Surrogate-model predictions for real and hypothetical materials

| formula | space group | system | functional | remark | result |
|---|---|---|---|---|---|
| trigonal SrMg₂Bi₂(0001)/monoclinic InGa₃N₄(010) [wurtzite (11-20)] junction | - | - | ML-r2SCAN+rVV10 with HSE06 band edges | - | Ev(film) - Ev(substrate) 1.82 eV |
| tetragonal PrOBr(001)/orthorhombic SrSnO₃(010) junction | - | - | ML-r2SCAN+rVV10 with HSE06 band edges | 4f levels left out | Ev(film) - Ev(substrate) -1.52 eV |
| amorphous 77.1SiO₂·8.4La₂O₃·11.2ZrO₂·3.4P₂O₅ | - | - | ML-r²SCAN | a learned potential made the glass | dielectric constant κ (static) 7.30 |
| As(01-12)/SnS₂ monolayer contact | - | - | ML-r2SCAN+rVV10 with HSE06 band edges | this method failed a lab check | n-SBH 0.22 eV |
| body-centered cubic K(100) on top of rhombohedral GeTe(11-20) | - | - | ML-r2SCAN+rVV10 with HSE06 band edges | this method failed a lab check | n-SBH 0.24 eV |
| Ru(0001) on NaTaO3(120) (orthorhombic perovskite structure) | - | - | ML-r2SCAN+rVV10 with HSE06 band edges | - | n-SBH 0.53 eV |
| Pd3Pt12Zn | I-4m2 | - | ML-r2SCAN, quasi-harmonic to first order | - | average linear CTE at 300 K (r2SCAN) 9.9 ×10⁻⁶ K⁻¹ |
| tetragonal Cd1 Hg1 Mg2 Se4(112) surface | I-42m | from the bulk band edges | ML-r2SCAN+rVV10 | - | ionisation energy 6.23 eV |